Machine-learning estimates for known or invented materials (not calculations):

With ML-DFT (r2SCAN), we obtain for BaGe3P9Pt4Au3 [C2/c] a r2SCAN-calculated ε_inf of 20. With ML-hybrid DFT (HSE06), we obtain for rhombohedral Pt3CoO8 [R-3m] a clamped-ion dielectric permittivity ε(∞) of 7.2. Calculations on triclinic In9CrO18B2 [P1] with ML-r2SCAN+U and HSE06 yield a clamped-ion dielectric permittivity ε(∞) of 3.9. Calculations on rhombohedral NiMg7Ca2Te9 [R3m] with ML-hybrid DFT (HSE06) yield a clamped-ion dielectric permittivity ε(∞) of 6.3. Calculations on triclinic Nb2Cu2O7 [P-1] with ML-hybrid DFT (HSE06) yield a clamped-ion dielectric permittivity ε(∞) of 4.4. Calculations on monoclinic ZrMgLa2O6 [C2/m] with ML-r2SCAN+U and HSE06 yield a clamped-ion dielectric permittivity ε(∞) of 4.2. Calculations on LaY7U8P24 [C2/c] with ML-r2SCANh yield a clamped-ion dielectric permittivity ε(∞) of 16. With ML-hybrid DFT (HSE06), we obtain for trigonal CdZn7Mg14Sr2S3O21 [P3m1] a clamped-ion dielectric permittivity ε(∞) of 3.6.